Values estimated by a neural network for materials that may not exist (not first-principles results)

Within ML-r2SCAN, the W_Pt–Pt_W double antisite in WPt3 (Pmmn, orthorhombic) (charge: 0) is found to have an antisite pair formation energy (nearby sites) of 1.55 eV.
Within ML-r2SCAN+U, Ti and V on each other's sites in TiVO2 (C2/m) (charge: 0) is found to have an antisite pair formation energy (nearby sites) of 0.23 eV.
The Ni_Zn–Zn_Ni double antisite in NiZnGa2 (Cmcm, orthorhombic) (charge: 0) was studied in ML-r2SCAN, where its antisite pair formation energy (nearby sites) equals 0.79 eV.
Within ML-r2SCAN+U, paired Zn-on-V and V-on-Zn antisites in zinc metavanadate (ZnV2O6) (P2_1, monoclinic) (charge: 0) is found to have an antisite pair formation energy (nearby sites) of 1.42 eV.